Estimates, from a fitted model

# ML-estimated E_g [electronvolts]; ML-estimated enthalpy of formation from the elements [eV/atom]; ML-estimated CTE [10⁻⁶ K⁻¹]; ML-estimated volume per atom [Å^3]; ML-estimated bulk modulus B [gigapascals]
K9.97Ag0.03Zn4Ge4S17 3.25, -1.14, 26, 25.6, 25.0
BaMgTeF 2.39, -2.41, 19, 25.6, 42.4
NaPt2SbS2Se4 1.25, -0.47, 16, 22.8, 36.9
SnMoS4 1.27, -0.60, 10, 20.5, 42.3
RbYSe2 (space group R-3m) 3.25, -2.00, 16, 30.2, 39.3
GaAs0.88Bi0.12 0.71, -0.36, 6.2, 23.5, 72
In2.91Cr0.09S4 1.68, -0.71, 14, 23.2, 54
K2FeSi3Se8 2.06, -0.83, 18, 27.1, 22.2
LiLaGeS4 3.18, -1.48, 13, 22.4, 42.2
PrP4ClO12 6.98, -2.57, 16, 14.36, 49.2
Cs2MnSn0.95Ge0.05Te4 (space group Fddd) 1.19, -0.76, 25, 40.9, 14.3
LuBiN2O8 3.42, -1.17, 18, 12.86, 60
Ba2As5O7F5 4.65, -2.29, 23, 16.69, 25.9
GaN0.9999P0.0001 3.37, -0.75, 3.7, 11.47, 207
Ba3SnGe2Te8 0.59, -0.95, 17, 35.6, 25.5
Si0.99S0.01 1.20, -0.06, 2.8, 20.2, 93
Sn0.9Ge0.1Se 0.84, -0.43, 16, 26.7, 34.4
KSe 1.70, -1.10, 32, 35.3, 18.3
MgZnCd2Se4 (space group I-4) 2.43, -0.92, 5.6, 26.0, 54
Ba1.7Ca0.3La2ZnTe2O12 3.84, -2.57, 12, 13.90, 109
Ag2SnHgTe4 0.33, -0.15, 7.0, 32.4, 39.8
Cs2WO1.8Cl4.2 3.01, -1.91, 37, 28.0, 11.6
BaH4S3 4.27, -0.82, 21, 18.03, 18.0
Ca9Cr5F18 3.18, -3.38, 15, 14.50, 73
AgFe0.99Ru0.01S2O8 2.12, -1.44, 10, 12.48, 58
CdErRbSe3 2.50, -1.53, 19, 29.3, 28.2
CrH9C3Cl3 3.49, -0.38, 27, 12.17, 12.1
Sr5LaO6 4.84, -3.12, 13, 17.15, 98
SbCl0.24I2.76 2.14, -0.31, 32, 41.0, 10.9
CsSmHgTe3 1.69, -1.13, 22, 37.3, 20.9
Ba2HoGaTe5 1.09, -1.46, 14, 34.6, 33.0
Si0.52Sn0.48O2 4.96, -2.52, 5.1, 11.94, 114